Estimates, from a fitted model

Columns: ML-estimated band gap E_g [eV]; ML-estimated average atomic volume [Å³]
K5Ga2P3O13 6.01, 14.45
BaSi₀.₂Sn₀.₈O₃ 3.51, 13.73
Lu2S0.75O2.25 4.65, 14.91
Cu2Hg0.25Cd0.75SnS4 1.18, 21.3
Rb₂Sn₀.₉₉Ga₀.₀₁I₅.₉₉ 1.32, 42.8
K2Mn3Cr2Se2O17 1.85, 14.35
CsZn2Al1.5B1.5O7 5.39, 14.12
AsPb₆ClO₇ 2.76, 19.79